Estimated by a model fitted to DFT

monoclinic HfO2 (space group P21/c), Si on Hf's site next to interstitial Cr by ML-predicted HSE06 (remark: shallow levels aren't counted) -> (+/0) defect level above the top of the valence band 3.7 eV